Values estimated by a neural network for materials that may not exist:

AgMg₂GaSe₄ in I4̄2m, interchange of one Ag atom and one Mg atom, charge: 0 by ML-r2SCAN+rVV10 → energy to exchange two nearby atoms 0.43 eV
NbW6Mo3 in P21/m, Nb and W on each other's sites, charge: 0 by ML-r2SCAN → energy to exchange two nearby atoms -0.21 eV
Cu2AlS3 in Imm2, Cu and Al on each other's sites, charge: 0 by ML-r2SCAN+rVV10 → energy to exchange two nearby atoms 0.48 eV
La₂O₃ in P3̄m1, interchange of one La atom and one O atom, charge: 0 by ML-r2SCAN → energy to exchange two nearby atoms 8.89 eV
Na₂AgPS₄ in Pmn2₁, interchange of one Na atom and one Ag atom, charge: 0 by ML-r2SCAN → energy to exchange two nearby atoms 0.20 eV
La₃ScO₆ in R3̄, interchange of one Sc atom and one La atom, charge: 0 by ML-r2SCAN → energy to exchange two nearby atoms 1.31 eV
Ag2MgScF7 in Imma, Sc and Mg on each other's sites, charge: 0 by ML-r2SCAN → energy to exchange two nearby atoms 0.39 eV
SmLiGa in Pnma, interchange of one Li atom and one Ga atom, charge: 0 by ML-r2SCAN → energy to exchange two nearby atoms 0.72 eV
Mg₈Ga₂Al in Immm, interchange of one Ga atom and one Mg atom, charge: 0 by ML-r2SCAN → energy to exchange two nearby atoms 0.55 eV
SrB₂C₂ in I4/mcm, interchange of one B atom and one Sr atom, charge: 0 by ML-r2SCAN → energy to exchange two nearby atoms 9.81 eV
Gd₃ONS₂ in C2/m, interchange of one N atom and one O atom, charge: 0 by ML-r2SCAN → energy to exchange two nearby atoms 0.28 eV
Ca4Pt2In5 in P2/m, Pt and Ca on each other's sites, charge: 0 by ML-r2SCAN → energy to exchange two nearby atoms 2.25 eV